ML estimates for possibly hypothetical materials (not simulated directly)

| compound | symmetry | theory | bulk modulus B0 [GPa] |
|---|---|---|---|
| La5Sc10Sb4P8Ir3 | I4/m | ML-r2SCAN+rVV10 | 91 |
| CeGd4Mg2CdN8 | Pmm2 | ML-DFT-r2SCAN | 140 |
| NiRh6SiP3 | P-6m2 | ML-r2SCAN+rVV10 | 246 |
| AuPd2Ni | P4/mmm | ML-DFT-r2SCAN | 175 |
| Zr15Ge7Te7Se4 | P-31m | ML-r2SCAN+rVV10 | 63 |
| RbAl | Fm-3m | ML-DFT-r2SCAN | 12 |
| SrFe2O6 | P-31m | ML-DFT-r2SCAN | 118 |
| FrZr10O4N8 | P21/m | ML-DFT-r2SCAN | 123 |
| Zr18Al3Co2Ni3Pt4 | I222 | ML-DFT-r2SCAN | 132 |
| Fe3Au2N | P4132 | ML-DFT-r2SCAN | 181 |
| La2Ga4Sn5Pd5 | P3m1 | ML-DFT-r2SCAN | 89 |
| Bi2SiO2 | I4/mmm | ML-DFT-r2SCAN | 47 |